These calculated values have been blurred a little, so none is exact.

For the impurity segregation energy (interface minus bulk GaAs) of Be in place of Ga or In at the interface of In0.5Ga0.5P on GaAs(001) (1.56×10¹⁴ per cm²), approximate HSE06 hybrid DFT yields about 0.1 eV.
For the sodium interstitial defect at the interface formed by GaP on the (001) face of silicon (1.69×10¹⁴ atoms/cm²), we find the approximate HSE06 hybrid DFT energy of segregation from the silicon interior to the interface to be 0.0 eV.
For the pairing energy for Fermi level at the valence band maximum (positive means attraction) of Al on Ge's site next to interstitial Li in diamond-cubic Ge (Fd-3m), approximate HSE06 hybrid DFT yields 0.31 eV.
If approximate r²SCAN+rVV10 with HSE06 band edges is used for the 2D heterostructure HfS2/WS2, the resulting CBM of the top layer relative to the bottom layer is about -0.50 eV.
For a system consisting of the indium dopant replacing silicon at site 1 of atomic plane 1 (coordinated by 4 Si) at the interface between silicon and amorphous Ti0.50Si0.50, sample 8, the approximate r²SCAN (VASP, relaxed, spin orbit: False) energy change on segregation from the bulk is -0.87 eV.
As for V_Al-mediated W_Al diffusion in aluminum (Fm-3m, fcc), the Qd with approximate r2SCAN meta-GGA comes out at about 4.15 eV.
Evaluating the energy for N-site substitution in the GaN interior with respect to the main interfacial site for selenium substituted for nitrogen at the interface of Al0.25Ga0.75N grown on GaN(0001) (2.85×10¹⁴ atoms/cm²) with approximate r2SCAN meta-GGA gives about 0.02 eV.
Estimated CBM of the second layer relative to the first layer for In0.1875Al0.25Ga0.5625As/GaAs on GaAs(001) (approximate HSE06 + spin-orbit coupling): about 0.0 eV.
The approximate r²SCAN (Ansatz, relaxing) prediction for the segregation energy normalised per defect of the C-decorated (20-23) grain boundary of Ru (interstitial site no. 1) is about -1.26 eV.
The value we adopt for the approximate HSE06 hybrid DFT energy of segregation from the silicon interior to the interface of the Si0.5Ge0.5/Si(110) heterojunction with Bi on an interfacial Ge or Si site (1.19×10¹⁴ atoms/cm²) (remark: the alloy is an ordered stand-in) is about 0.1 eV.
Method: approximate PBE0; property: transition level ε(2+/5+) measured from the VBM; structure: a pair made of O-site N and O-site F in zircon (ZrSiO4) (remark: F_O–N_O(+5) may not be converged; the host may rearrange around F_O–N_O(+5)); value: about 1.3 eV.
